According to ML-r²SCAN+rVV10, K2HfBr4Cl2 [C2/m, No. 12] has an effective mass of a hole (m*_h) of 1.44 m_e.
At the ML-r²SCAN+rVV10 level, amorphous Si40Ta38Co22 oxide (remark: a learned potential made the glass) shows an E of 74 GPa.
At the ML-r2SCAN meta-GGA level, Na4Li5(BO3)3 [C2/c] shows an effective mass of a hole (m*_h) of 10.3 m_e.
According to ML-r²SCAN+rVV10 with HSE06 band edges, LaRh2 (111) deposited on Mg2Sn (111) (remark: this method failed a lab check) has an n-type Schottky barrier height of 0.04 eV.
According to ML-r²SCAN+rVV10, K2ZrI6 [R-3] has a m_e* of 2.34 m_e.
According to ML-r2SCAN meta-GGA, the interchange of one Ni atom and one La atom in LaNi [Pnma, No. 62] (charge: 0) has an energy required to interchange two atoms on nearby lattice sites of 4.08 eV.
At the ML-r²SCAN+rVV10 level, Ga2AsP (100) [zincblende (110)] on RbO (011), coincidence cell 2 (remark: this method failed a lab check) shows a work of interfacial separation of 0.32 J m-2.
At the ML-r2SCAN meta-GGA level, a crystalline V3Mo gate electrode on a-HfO2 (remark: a learned potential made the glass; this method failed a lab check) shows a WF_eff of 3.83 eV.